Machine-learning estimates, not calculations

- Pnnm Zr2Se(100) on R-3m Bi2Se3(0001): ML-r²SCAN+rVV10 (remark: this method failed a lab check: work of separation) work per unit area to separate the interface into two free surfaces 1.31 J/m2
- Zn2SnO4(001) [spinel (100)]/BaZrO3(100): ML-r²SCAN+rVV10 work per unit area to separate the interface into two free surfaces 1.91 J/m2
- HfB2(0001)/GaAs(111)B: ML-r²SCAN+rVV10 (remark: this method failed a lab check: work of separation) work per unit area to separate the interface into two free surfaces 3.66 J/m2
- Ba2ZnAs2(010)/SrSi6N8(100): ML-r²SCAN+rVV10 work per unit area to separate the interface into two free surfaces 1.66 J/m2
- WC(11-20)/Ag(110): ML-r²SCAN+rVV10 work per unit area to separate the interface into two free surfaces 2.4 J/m2
- TiRu(110)/Sc3InN(100): ML-r²SCAN+rVV10 work per unit area to separate the interface into two free surfaces 3.65 J/m2
- Hf2Si(001)/Y2Ge2O7(001): ML-r²SCAN+rVV10 (remark: this method failed a lab check: work of separation) work per unit area to separate the interface into two free surfaces 2.49 J/m2
- CaAg(111)/Ti2AlN(0001): ML-r²SCAN+rVV10 work per unit area to separate the interface into two free surfaces 2.42 J/m2
- LaFeO3(100)/Mg2Si(110): ML-r²SCAN+rVV10 work per unit area to separate the interface into two free surfaces 1.65 J/m2
- LaSe(100)/Nb2AlC(0001): ML-r²SCAN+rVV10 work per unit area to separate the interface into two free surfaces 2.12 J/m2
- Th2N2Te(103)/Mg3Sb2(0001): ML-r²SCAN+rVV10 work per unit area to separate the interface into two free surfaces 1.12 J/m2
- P6/mmm NbAu2(10-10) on P212121 BaSiO3(001): ML-r²SCAN+rVV10 (remark: this method failed a lab check: work of separation) work per unit area to separate the interface into two free surfaces 2.05 J/m2
- BaF2(110)/K3Bi(0001): ML-r²SCAN+rVV10 work per unit area to separate the interface into two free surfaces 0.43 J/m2
- As2Te3(100)/SnSe2(0001): ML-r²SCAN+rVV10 work per unit area to separate the interface into two free surfaces 0.22 J/m2
- LaInO3(100)/LaScO3(001): ML-r²SCAN+rVV10 work per unit area to separate the interface into two free surfaces 2.69 J/m2
- CoAl(110)/NbRh3(100): ML-r²SCAN+rVV10 work per unit area to separate the interface into two free surfaces 4.7 J/m2